Surrogate-model predictions for real and hypothetical materials.

- Mg₃HgTe₄ (magnesium mercury telluride) [P4̄3m], nitrogen-for-tellurium substitution, in the growth that favours it most: ML-r2SCAN+rVV10 with HSE06 band edges (remark: further charges may be stable) ΔH_f (E_F = E_VBM + E_g/2) 2.71 eV
- Li-Ag compound LiAg₃ [Pmmn], (100) face: ML-RPBE OH adsorption energy (RPBE) -0.53 eV
- Ta₂FeCoGe₂ (tantalum iron cobalt germanide) [Pnma]: ML-r2SCAN+rVV10 predicted band gap 0.00 eV
- MgCu3Ag8Ge3PdO16 [C2]: ML-r2SCAN+U (remark: without LO-TO splitting) top zone-centre optical mode 707 cm⁻¹
- Ga₂Pd₂Fe₂TiHf [P4̄m2]: ML-r²SCAN rigidity modulus 49 GPa
- trirutile Ta₂MgO₆: ML-G0W0 with spin-orbit coupling predicted band gap 4.92 eV
- amorphous Ta43Te42Al15 oxide: ML-r2SCAN+rVV10 (remark: a learned potential made the glass) formation energy E_f -2.29 eV/atom
- amorphous (MgO)₀.₆₁₂(Sc₂O₃)₀.₂₅(SiO₂)₀.₀₈₈(TiO₂)₀.₀₅: ML-r²SCAN (remark: a learned potential made the glass) energy of formation -3.18 eV/atom
- P4/nmm NdSF(001) on R-3m RbLuSe2(11-20): ML-r2SCAN+rVV10 with HSE06 band edges (remark: 4f levels left out) valence band step from RbLuSe₂ to NdSF -1.22 eV
- Sc-Co-Ti compound Sc₄Co₇Ti₆ [C2/m]: ML-r²SCAN rigidity modulus 44.8 GPa
- Ti₂Sr₃O₅F₄ [I4/mmm]: ML-r2SCAN0 ion-clamped dielectric constant 3.50
- Ru-Mo compound Ru₂Mo₉ [C2/m]: ML-r²SCAN rigidity modulus 122 GPa
- In₂Te₅Ir₃I₅ [P1], (102̄) face: ML-r2SCAN+rVV10 γ_surf 0.45 J/m²
- amorphous Si₁₄Sb₁₈Te₃₆Se₃₂ (at.%): ML-r2SCAN+D3 (remark: a learned potential made the glass) energy of formation -0.14 eV/atom
- amorphous Si₀.₈Ta₀.₂O₁.₇₄N₀.₂₄: ML-HSE (remark: a learned potential made the glass) predicted band gap including tail states 3.88 eV
- Lu₂MoO₆ (lutetium molybdenum oxide) [Amm2]: ML-r²SCAN ion-clamped dielectric constant (r²SCAN) 4.30